Surrogate-model predictions

{"compound": "monoclinic HfO2", "system": "Ta at a site normally held by Hf directly beside C occupying one Hf site", "method": "estimated HSE06", "remark": "shallow levels aren't counted", "location of ε(+4/+3) above the valence band edge [eV]": 0.07}